Task: estimate the ML-HSE06 + spin-orbit coupling result for the AlGaSb (87.5% Al)/In$_{0.0625}$Al$_{0.25}$Ga$_{0.6875}$As$_{0.4375}$Sb$_{0.5625}$ heterojunction on In$_{0.375}$Al$_{0.3125}$Ga$_{0.3125}$As(001) (remark: this method failed a lab check).
Answer: electron barrier from the first layer into the second 0.04 eV

Task: estimate the ML-HSE06 + spin-orbit coupling result for the GaAsSb (81.25% Sb)/In$_{0.75}$Al$_{0.0625}$Ga$_{0.1875}$As heterojunction on AlSb(001) (remark: this method failed a lab check).
Answer: electron barrier from the first layer into the second -0.52 eV

Q: What does ML-HSE06 + spin-orbit coupling give for GaAs0.6875P0.3125/Si0.09375Ge0.90625 on AlAs(001) (remark: this method failed a lab check)?
A: The electron barrier from the first layer into the second is -0.15 eV.

Task: estimate the ML-HSE06 + spin-orbit coupling result for the SiGe (25% Ge)/Si$_{0.34375}$Ge$_{0.5625}$Sn$_{0.09375}$ heterojunction on Si$_{0.21875}$Ge$_{0.78125}$(110) (remark: this method failed a lab check).
Answer: electron barrier from the first layer into the second 0.18 eV

Task: estimate the ML-HSE06 + spin-orbit coupling result for the InAsP (87.5% P)/Zn$_{0.4375}$Cd$_{0.1875}$Mg$_{0.375}$Se heterojunction on Zn$_{0.625}$Cd$_{0.375}$Se(001) (remark: this method failed a lab check).
Answer: electron barrier from the first layer into the second 0.37 eV

Task: estimate the ML-HSE06 + spin-orbit coupling result for the InGaAs (50% In)/GaAsP (62.5% P) heterojunction on GaAs(110) (remark: this method failed a lab check).
Answer: electron barrier from the first layer into the second 0.47 eV

Q: What does ML-HSE06 + spin-orbit coupling give for the InAlP (68.75% In)/In$_{0.1875}$Ga$_{0.8125}$As$_{0.75}$P$_{0.25}$ heterojunction on Al$_{0.5625}$Ga$_{0.4375}$As(001) (remark: this method failed a lab check)?
A: The electron barrier from the first layer into the second is -0.34 eV.

Task: estimate the ML-HSE06 + spin-orbit coupling result for the In$_{0.3125}$Al$_{0.0625}$Ga$_{0.625}$As$_{0.8125}$Sb$_{0.1875}$/InGaP (75% In) heterojunction on InP(110) (remark: this method failed a lab check).
Answer: electron barrier from the first layer into the second 0.09 eV

Q: What does ML-HSE06 + spin-orbit coupling give for the GaAs/CdMgS (50% Cd) heterojunction on GaAs(001) (remark: this method failed a lab check)?
A: The electron barrier from the first layer into the second is -0.10 eV.

Q: What does ML-HSE06 + spin-orbit coupling give for In0.25Al0.75P/ZnSe on GaAs(001) (remark: this method failed a lab check)?
A: The electron barrier from the first layer into the second is 0.09 eV.

Q: What does ML-HSE06 + spin-orbit coupling give for In0.125Ga0.875As0.125Sb0.875/Ge on AlSb(001) (remark: this method failed a lab check)?
A: The electron barrier from the first layer into the second is -0.54 eV.

Task: estimate the ML-HSE06 + spin-orbit coupling result for In0.875Ga0.125As/In0.6875Ga0.3125As0.6875P0.3125 on GaSb(001) (remark: this method failed a lab check).
Answer: electron barrier from the first layer into the second 0.17 eV